crystal & theory & interface energy [J/m²] \\
\hline
HfW2/SiGe(110) Schottky contact & ML-r2SCAN meta-GGA & 0.39 \\
NbRh3/InGaAs2(001) Schottky contact & ML-r2SCAN meta-GGA & 0.73 \\
LaRh2/GaN(0001) Schottky contact & ML-r2SCAN meta-GGA & 1.07 \\
V3Ge on CdSe(0001) & ML-r2SCAN meta-GGA & 0.62 \\
HfAl3 on SiGe(110) & ML-r2SCAN meta-GGA & 1.09 \\
MoIr/6H-SiC(000-1) Schottky contact & ML-r2SCAN meta-GGA & 1.30 \\
Sc/AlN(0001) Schottky contact & ML-r2SCAN meta-GGA & -0.86 \\
TiZn2/6H-SiC(0001) Schottky contact & ML-r2SCAN meta-GGA & 1.12 \\
CoAl/GaSb(110) Schottky contact & ML-r2SCAN meta-GGA & 1.33 \\
LaSe/CdS(000-1) Schottky contact & ML-r2SCAN meta-GGA & -1.01 \\
Y3Si5/AlGaN2(10-10) Schottky contact & ML-r2SCAN meta-GGA & 0.44 \\
C49-TiSi2/GaN(000-1) Schottky contact & ML-r2SCAN meta-GGA & 0.84 \\